Surrogate-model predictions

Calculations on Pd replacing a C atom paired with a vacancy on the Si site in 4H-SiC with ML-HSE06 yield a neutral-state association energy of 5.64 eV. Calculations on the first-neighbour pair formed by Zn on the Y sublattice and Mg occupying one Y site in cubic Y2O3 (space group Ia-3) with ML-predicted HSE06 yield a binding energy of the complex formed via Mg_Y(-1) + Zn_Y(-1) → Mg_Y–Zn_Y(-2) of -0.04 eV. With ML-predicted HSE06, we obtain for the nearest-neighbour configuration of the Li interstitial and the Ag_Hf substitutional defect in monoclinic HfO2 a stabilization energy of the pair in Ag_Hf(-1) + Li_i(+1) → Ag_Hf–Li_i(0) of 0.95 eV. With surrogate HSE06, we obtain for one Al atom in place of a host W atom as a nearest neighbour of Cl at a site normally held by S in bulk 2H-WS2 a binding energy (positive if they attract) (Al_W(-3) + Cl_S(+1) → Al_W–Cl_S(-2)) of 2.03 eV. With surrogate HSE06, we obtain for S in place of one O atom paired with interstitial C in hexagonal La2O3 a binding energy (positive if they attract) (S_O(+2) + C_i(+4) → S_O–C_i(+6)) of -0.63 eV. Calculations on Ag on Al's site next to P on O's site in alpha-Al2O3 (space group R-3c) with surrogate HSE06 yield a binding energy (positive if they attract) (Ag_Al(-2) + P_O(+1) → Ag_Al–P_O(-1)) of 1.79 eV. Calculations on a nearest-neighbor pair of N substituting for O and Lu at a Zr site in monoclinic ZrO2 with ML-estimated HSE06 yield a binding energy of the pair in charge state +6 of 1.05 eV. Calculations on the C-on-In substitution next to the W-on-In substitution in bixbyite In2O3 with surrogate HSE06 yield a charge-conserving binding energy for C_In(+1) + W_In(+3) + e⁻ → C_In–W_In(+3) of 0.56 eV.